A fitted model's guesses for real and hypothetical materials (not first-principles results)

ML-r2SCAN meta-GGA predicts that FeGa6V16Mn (P4/mmm) has a predicted VBM–CBM gap of 0.00 eV.
ML-r²SCAN+U and HSE06 gives Sr3Fe2WO9 (C2/m) a low-frequency dielectric constant of 43.6.
ML-r²SCAN+rVV10 with HSE06 band edges gives Nd (0001) (P63/mmc)/CdF2 (111) (Fm-3m) (remark: this method failed a lab check; 4f levels left out) an Ec − EF at the interface of 0.07 eV.
ML-r2SCAN meta-GGA gives the interface between Ni4B3 and CdTe (110) an interfacial energy of 1.32 J/m2.
ML-r2SCAN meta-GGA gives amorphous SiO2/HfO2 with a mixed-oxide dipole layer (50% Ca, 50% Na) (remark: a learned potential made the glass; this method failed a lab check; the HfO2 is largely crystalline) a ΔVT of -1.264 V.
ML-r2SCAN meta-GGA predicts that ZnMgNa2S5 (Cm) has a mean κ_lat at 300 K with no phonon–isotope scattering (r2SCAN phonon BTE) of 1.22 W/(m·K).
ML-r2SCAN meta-GGA gives a neutral vacant tin site in Sn4SrO6 (P4/mmm) (Sn-rich chemical potentials) a ΔEf of 1.65 eV.
ML-r²SCAN+rVV10 predicts that RuAl (110) (Pm-3m) deposited on Mg3P2 (110) (Ia-3) (remark: this method failed a lab check) has an ideal work of separation of 2.25 J/m2.
ML-r²SCAN+rVV10 with HSE06 band edges gives InSe (0001) (R3m) on AgBr (100) (Fm-3m), fit 2 a valence band step from AgBr to InSe of -0.13 eV.
ML-r²SCAN with HSE06 band edges predicts that the interface between Ta2AlC and β-Ga2O3 (001) (remark: this method failed a lab check) has an Ec − EF at the interface of -0.06 eV.
ML-r2SCAN meta-GGA gives Mg2Ni (P4/nmm) a heat of formation of -0.10 eV/atom.
ML-r2SCAN meta-GGA gives a single magnesium impurity atom in elemental gallium (P63/mmc) an E_sol relative to the pure solute element of 0.03 eV.
ML-HSE06 hybrid DFT predicts that the (100) surface of La3BCrS7 (P21) (from the bulk band edges) has an IP of 4.55 eV.
ML-r2SCAN meta-GGA predicts that the interface between Sc3In and 3C-SiC (110) has an interfacial energy of 0.82 J/m2.
ML-r²SCAN+rVV10 with HSE06 band edges gives CsPbBr3 (100) (Pm-3m) on InTaO4 (110) (P2/c) a valence band step from InTaO4 to CsPbBr3 of 3.21 eV.
ML-r²SCAN+rVV10 gives Mo3Li2O3S (P1) a predicted VBM–CBM gap of 1.49 eV.
ML-r²SCAN+rVV10 predicts that a neutral vacant tellurium site in Sn3TeSe2 (P3m1) (Te-rich chemical potentials) has a ΔEf of 1.94 eV.
ML-r²SCAN+rVV10 gives melt-quenched amorphous Ta9Se91 (at.%) (remark: a learned potential made the glass) a per-atom formation energy of -0.10 eV/atom.
ML-r²SCAN+rVV10 predicts that melt-quenched amorphous Ge18As28Te23Se31 (at.%) (remark: a learned potential made the glass) has a mass density ρm of 4.76 g/cm³.
ML-r2SCAN meta-GGA predicts that a single V ↔ Pt site swap in VPt2Sc3 (P4/mmm) (charge: 0) has an antisite pair formation energy (nearby sites) of 0.82 eV.
ML-r2SCAN meta-GGA gives the Ir3RhMg2(20-25) surface (R-3m) a WF of 4.35 eV.
ML-r²SCAN with HSE06 band edges gives the interface between V3Si and 4H-SiC (0001) (remark: this method failed a lab check) an Ec − EF at the interface of 0.93 eV.
ML-r2SCAN meta-GGA predicts that amorphous SiO2/HfO2 with an oxide layer of 75% Ho and 25% Nb (remark: a learned potential made the glass; this method failed a lab check; the HfO2 is largely crystalline) has a ΔVT of -0.228 V.
ML-r2SCAN meta-GGA gives melt-quenched amorphous W81Mo17N2 (at.%) (remark: a learned potential made the glass) a per-atom formation energy of 0.38 eV/atom.
ML-r²SCAN+rVV10 with HSE06 band edges gives a vacant cadmium site in HgCd2Se3 (Imm2) (growth conditions most conducive to defect formation) (remark: further charges may be stable) a defect formation enthalpy with the Fermi energy at midgap of 1.66 eV.
ML-HSE06 + SOC predicts that AlAs/In0.1875Al0.8125As0.625Sb0.375 on InP(001) (remark: this method failed a lab check) has a valence band step from In0.1875Al0.8125As0.625Sb0.375 to AlAs of -0.43 eV.
ML-r²SCAN+rVV10 with HSE06 band edges predicts that a Cr (100) contact to 1L ZrSe3 (remark: this method failed a lab check) has an Ec − EF at the interface of 0.14 eV.
ML-r2SCAN meta-GGA gives a single hafnium impurity atom in bcc calcium metal an E_sol relative to the pure solute element of 1.29 eV.
ML-r2SCAN meta-GGA gives a Be3In gate on HfO2 (remark: a learned potential made the glass; this method failed a lab check) a WF_eff of 3.48 eV.
ML-r2SCAN meta-GGA gives melt-quenched amorphous Al0.63Si0.37O1.56N0.08 (remark: a learned potential made the glass) a ΔE_form of -2.92 eV/atom.
ML-r2SCAN meta-GGA gives melt-quenched amorphous SiO2–Al2O3–Bi2O3–B2O3 (48.5 mol% SiO2, 22 mol% Al2O3, 18.2 mol% Bi2O3, 11.4 mol% B2O3) (remark: a learned potential made the glass) a static relative permittivity of 8.6.
ML-r²SCAN+rVV10 gives Co3Si10Ni2 (P4/m) a heat of formation of -0.35 eV/atom.